Output of a DFT surrogate for known or invented materials:

With ML-r²SCAN+U shifted to the HSE06 gap, we obtain for Cs₃MoF₈ (I4̄2m) a photon energy hν at the 1 per micron onset of direct absorption of 6.3 eV.
With ML-r²SCAN+rVV10 shifted to the HSE06 gap, we obtain for K₄NpPu₃S₈ (R3̄m) a photon energy hν at the 1 per micron onset of direct absorption of 1.7 eV.